Estimates, from a fitted model

For each compound: ML-estimated Debye temperature Θ_D [K]; ML-estimated volume per atom [Å^3]; ML-estimated Young's modulus [GPa]; ML-estimated formation enthalpy [eV/atom]
SrBi2 = 150 33.4 46.0 -0.67
Mg2Co9SiP12 = 560 12.85 234 -0.57
LaMg3Fe4O12 = 620 10.26 229 -2.33
CaNi2Bi2 = 180 21.5 56 -0.34
TiTaScSn = 280 19.63 130 -0.44
LaRhGe = 230 21.7 77 -0.95
ZnFe2S4 = 340 18.16 80 -0.69
La3GePb5 = 160 29.6 62 -0.66